# Properties predicted by machine learning for materials that may not exist (not simulated directly)

compound; symmetry; theory; estimated band gap [eV]
TiVAt6; P-31m, #162; ML-HSE06; 1.5
NaScCo6V12O32; Cm, #8; ML-HSE06; 1.9
GeTe6As5S; P-43m, #215; ML-HSE06; 0.0
Ba7Cr16VO48; P31m, #157; ML-HSE06; 2.5
ZrSF2; Pmmn, #59; ML-HSE06; 2.6
C2H7PO2; C2/c, #15; ML-HSE06; 7.6
Ba5Sb4O15; P1, #1; ML-HSE06; 3.1
Mn3ZnGe8O12; Fm-3m, #225; ML-G0W0 with spin-orbit coupling; 2.7